These calculated values have been blurred a little, so none is exact.

The approximate HSE06 with spin–orbit coupling value of the ΔEv (Al0.75Ga0.25As0.6875Sb0.3125 relative to AlAs0.875Sb0.125) for the Al0.75Ga0.25As0.6875Sb0.3125/AlAs1−xSbx (x = 0.125) heterojunction (substrate: AlAs0.875Sb0.125(110)) is 0.47 eV.
Modelling Ba0.5Sr0.5TiO3/SrSnO3 on SrSnO3(001) with approximate dielectric-dependent hybrid with spin–orbit coupling, one finds that the ΔEv (Ba0.5Sr0.5TiO3 relative to SrSnO3) is about 1.2 eV.
The approximate dielectric-dependent hybrid with spin–orbit coupling functional places the ΔEv (β-Al1.25In0.5Ga0.25O3 relative to β-Al0.5In0.25Ga1.25O3) for the β-Al1.25In0.5Ga0.25O3/β-Al0.5In0.25Ga1.25O3 heterojunction (substrate: β-Al1.25In0.5Ga0.25O3(010)) (remark: this method failed a lab check: barrier for holes) at -0.23 eV.
The predicted ΔEv (Al0.5625Ga0.4375As0.0625Sb0.9375 relative to InAs0.625P0.375) for the Al0.5625Ga0.4375As0.0625Sb0.9375/InAs1−xPx (x = 0.375) heterojunction (substrate: In0.125Ga0.875Sb(110)), using approximate HSE06 with spin–orbit coupling, is about 0.38 eV.
The entry for the Si1−xSnx (x = 0.125)/Si1−xGex (x = 0.8125) heterojunction (substrate: Ge(001)) records the approximate HSE06 with spin–orbit coupling ΔEv (Si0.875Sn0.125 relative to Si0.1875Ge0.8125) as about -0.48 eV.
Evaluating the ΔEv (In0.125Ga0.875As0.5625P0.4375 relative to In0.375Al0.625P) for the In0.125Ga0.875As0.5625P0.4375/InxAl1−xP (x = 0.375) heterojunction (substrate: GaAs(001)) with approximate HSE06 with spin–orbit coupling gives 0.5 eV.
Note on the AlP1−xSbx (x = 0.5625)/InxGa1−xP (x = 0.875) heterojunction (substrate: InP(001)): ΔEv (AlP0.4375Sb0.5625 relative to In0.875Ga0.125P) with approximate HSE06 with spin–orbit coupling is about 0.51 eV.
Checked the approximate HSE06 with spin–orbit coupling ΔEv (In0.75Ga0.25As0.75Sb0.25 relative to InAs0.875Sb0.125) for the In0.75Ga0.25As0.75Sb0.25/InAs1−xSbx (x = 0.125) heterojunction (substrate: Al0.75Ga0.25Sb(001)) and got 0.14 eV.
For Hg0.0625Mg0.9375S0.75Se0.25/Zn0.25Mg0.75S0.8125Se0.1875 on GaAs(110), the ΔEv (Hg0.0625Mg0.9375S0.75Se0.25 relative to Zn0.25Mg0.75S0.8125Se0.1875) expected from approximate HSE06 with spin–orbit coupling is about 0.16 eV.
We consider the Al0.4375Ga0.5625As0.625P0.375/Al0.5Ga0.5As0.5P0.5 heterojunction (substrate: GaAs(001)), for which the approximate HSE06 with spin–orbit coupling ΔEv (Al0.4375Ga0.5625As0.625P0.375 relative to Al0.5Ga0.5As0.5P0.5) is about 0.01 eV.
[approximate HSE06 with spin–orbit coupling] The ΔEv (In0.8125Ga0.1875As relative to AlAs0.8125Sb0.1875) for the InxGa1−xAs (x = 0.8125)/AlAs1−xSbx (x = 0.1875) heterojunction (substrate: InP(110)) is 0.4 eV.
Checked the approximate HSE06 with spin–orbit coupling ΔEv (Al0.3125Ga0.6875As relative to In0.125Al0.625Ga0.25P) for the AlxGa1−xAs (x = 0.3125)/In0.125Al0.625Ga0.25P heterojunction (substrate: In0.3125Ga0.6875P(001)) and got 0.74 eV.
Going by approximate HSE06 with spin–orbit coupling, the ΔEv (Al0.1875Ga0.8125N relative to GaN) for Al0.1875Ga0.8125N/GaN on ZnO(0001) (remark: this method failed a lab check: barrier for holes) should be about 0.00 eV.
The approximate dielectric-dependent hybrid with spin–orbit coupling number for the ΔEv (SrTiO3 relative to KNbO3) of the SrTiO3/KNbO3 heterojunction (substrate: KNbO3(001)) is 0.17 eV.
Property: ΔEv (InAs0.1875P0.8125 relative to In0.375Al0.625As); system: the InAs1−xPx (x = 0.8125)/InxAl1−xAs (x = 0.375) heterojunction (substrate: InP(001)); approximate HSE06 with spin–orbit coupling value: about -0.13 eV.
